Machine-learning estimates for known or invented materials:

Hf2ScOs [Fm-3m], (331) surface / ML-DFT-r2SCAN / E<sub>surf</sub>: 1.63 J m⁻²
(112)-oriented Sc<sub>5</sub>Pd<sub>4</sub>Zn surface [P4/mmm, no. 123] / ML-DFT-r2SCAN / E<sub>surf</sub>: 1.37 J m⁻²
C12H6N4 [C2/c], (20-1) surface / ML-r2SCAN+rVV10 / E<sub>surf</sub>: 0.15 J m⁻²
(10-2)-oriented ordered ScSb<sub>0.75</sub>As<sub>0.25</sub> surface [Cm, no. 8] / ML-DFT-r2SCAN / E<sub>surf</sub>: 0.65 J m⁻²